Surrogate-model predictions

## cubic V3Si(100)/orthorhombic MoP2(010) interface
estimated r2SCAN+rVV10 results
ideal work of separation: 3.4 J m-2

## marcasite-type NiSb2(101)/cubic TiC(100) interface
estimated r2SCAN+rVV10 results
ideal work of separation: 1.1 J m-2

## Pm-3m YPt3(100) on Cmcm Hf3AlN(021)
estimated r2SCAN+rVV10 results
ideal work of separation: 5.7 J m-2

## La(111) deposited on ZrSi2(001)
estimated r2SCAN+rVV10 results
remark: this method has passed no lab check, and failed one on pairs that react
ideal work of separation: 2.5 J m-2

## P6/mmm YCu5(0001) on R-3m Ca2PI(0001)
estimated r2SCAN+rVV10 results
remark: this method failed a lab check: work of separation
ideal work of separation: 0.4 J m-2

## cubic CaSe(100)/monoclinic BiSe2(100) interface
estimated r2SCAN+rVV10 results
ideal work of separation: 0.5 J m-2

## Fm-3m NbN(100) on Pnma TiB(210)
estimated r2SCAN+rVV10 results
ideal work of separation: 4.1 J m-2

## fcc Ac(111)/antiperovskite Ti3InN(100) interface
estimated r2SCAN+rVV10 results
ideal work of separation: 2 J m-2

## Fm-3m NiSi2(110) on Pm-3n Nb3Pt(110)
estimated r2SCAN+rVV10 results
ideal work of separation: 4.6 J m-2

## body-centered tetragonal In(110)/tetragonal Mo5Ge3(110) interface
estimated r2SCAN+rVV10 results
ideal work of separation: 2.3 J m-2

## Pm-3m SrMg(111) on P63/mmc Al5C3N(0001)
estimated r2SCAN+rVV10 results
remark: this method failed a lab check: work of separation
ideal work of separation: 1.1 J m-2

## Sr(001) deposited on GaPO4(01−12)
estimated r2SCAN+rVV10 results
remark: this method failed a lab check: a work of adhesion's change between two substrates
ideal work of separation: 2.2 J m-2